If I recall correctly, RbCsCl2 has an ML-estimated elastic constant C44 of 3.56 GPa. If I recall correctly, Al0.8Ni0.2Co6.12W0.88 has an ML-estimated elastic constant C44 of 147 GPa. If I recall correctly, Cs₅Ca₂TbF₁₂ has an ML-estimated elastic constant C44 of 15.5 GPa. If I recall correctly, LaGe₃ has an ML-estimated elastic constant C44 of 33.9 GPa.